{"formula": "Cs2TiO3 (cesium metatitanate)", "sg": "Cmce, #64", "case": "absolute temperature 300 K", "xc": "ML-r2SCAN meta-GGA", "isotopically pure lattice thermal conductivity [W/(m K)]": 1.0}
{"formula": "Ag12CaB3O16", "sg": "C2/c, #15", "xc": "ML-r2SCAN meta-GGA", "shear modulus [GPa]": 24}
{"formula": "Th5PS4 (31-2)", "sg": "C2/m, #12", "xc": "ML-r2SCAN meta-GGA", "surface energy [J/m2]": 0.9}
{"formula": "amorphous (ZrO2)0.48(SnO2)0.28(SiO2)0.21(GeO2)0.03", "xc": "ML-r2SCAN+rVV10", "remark": "a learned potential made the glass", "Young's modulus [GPa]": 112}
{"formula": "GaZr deposited on amorphous hafnium silicate", "xc": "ML-r2SCAN meta-GGA", "remark": "a learned potential made the glass; this method failed a lab check", "effective work function [eV]": 4.0}
{"formula": "amorphous Cu56Bi32Te12 oxide", "xc": "ML-r2SCAN meta-GGA", "remark": "a learned potential made the glass", "static dielectric constant": 19}
{"formula": "CoLiSi2O6", "sg": "C2/c, #15", "xc": "ML-r2SCAN+U and HSE06", "static dielectric constant": 8}
{"formula": "In0.25Ga0.75As0.6875Sb0.3125/GaAsSb (Sb content 68.75%) (substrate: GaSb(001))", "xc": "ML-HSE06+SOC", "remark": "this method failed a lab check", "hole barrier from the first layer into the second [eV]": -0.1}
{"formula": "Ta4PdCo2Se12", "sg": "C2/m, #12", "xc": "ML-r2SCAN+rVV10", "plasma frequency [eV]": 1.1}
{"formula": "PtZnPr", "sg": "P-62m, #189", "xc": "ML-r2SCAN meta-GGA", "formation energy [eV/atom]": -0.9}
{"formula": "Ti alloyed with Ni (T = 650 K)", "xc": "ML-r2SCAN meta-GGA", "free energy of segregation to grain boundaries [eV]": -0.6}
{"formula": "Sr2La2NiTe2O12", "sg": "P-1", "xc": "ML-r2SCAN+U and HSE06", "static dielectric constant": 16}
{"formula": "CuPd(110)/lithium fluoride (110) (rock salt structure)", "xc": "ML-r2SCAN+rVV10 with HSE06 band edges", "electron barrier [eV]": 6.2}
{"formula": "Pd", "sg": "Fm-3m", "case": "dilute Mn solute", "xc": "ML-r2SCAN meta-GGA", "heat of solution from its element [eV]": -1.6}
{"formula": "MgGe5O11", "sg": "Pnma, #62", "xc": "ML-HSE06 hybrid DFT", "electronic permittivity": 3.4}
{"formula": "AlGaN (Al content 12.5%)/InAlN (In content 12.5%) (substrate: AlN(10−10))", "xc": "ML-HSE06+SOC", "remark": "this method failed a lab check", "hole barrier from the first layer into the second [eV]": 0.4}
{"formula": "amorphous Ag36S64", "xc": "ML-r2SCAN with HSE06's shift", "remark": "a learned potential made the glass; this method failed a lab check", "estimated Tauc gap [eV]": 1.2}
{"formula": "Hg6Mg4Ca8C9", "sg": "P-3m1, #164", "xc": "ML-r2SCAN meta-GGA", "shear modulus [GPa]": 32}
{"formula": "Ca5Si2Te2", "sg": "Cmce, #64", "xc": "ML-r2SCAN+rVV10", "hole mass [m_e]": 0.9}
{"formula": "Pa2SbAs (10-14)", "sg": "R-3m, #166", "xc": "ML-r2SCAN+rVV10", "work function [eV]": 3.4}
{"formula": "RbLiMo3O10", "sg": "Pnma", "xc": "ML-r2SCAN meta-GGA", "estimated band gap [eV]": 3.1}
{"formula": "LaSc3Se6", "sg": "P21/m", "case": "at 300 K", "xc": "ML-r2SCAN meta-GGA", "isotopically pure lattice thermal conductivity [W/(m K)]": 2.2}
{"formula": "NiIr3Ga8", "sg": "Pm-3m", "xc": "ML-r2SCAN meta-GGA", "plasma frequency [eV]": 6.4}
{"formula": "cubic VRh3(111) contact on tetragonal barium titanate (100)", "xc": "ML-r2SCAN+rVV10 with HSE06 band edges", "remark": "this method failed a lab check", "electron barrier [eV]": 0.3}